Approximate values: calculated results with some random noise added.

The association energy for neutral defects (energy cost of separating the pair) obtained with approximate HSE06 for the N-Li pair (N_O–Li_i) in wurtzite zinc monoxide (#186) is about 2.0 eV.
This section concerns the CdSe(10-10)/YZn interface (remark: this method failed its lab check), whose Schottky barrier to the valence band in approximate r²SCAN with HSE06 band edges is about 1.77 eV.
Question: For the C-Li pair (C_Si–Li_i) in diamond cubic elemental silicon (#227), what is the association energy for neutral defects (energy cost of separating the pair) in approximate HSE06? Answer: about 0.5 eV.
In the case of Bi replacing As at the interface between Al0.25Ga0.75As and the GaAs(001) substrate (1.56×10¹⁴ atoms/cm²), the change in band lineup (Al0.25Ga0.75As minus GaAs) from approximate HSE06 is 0.03 eV.
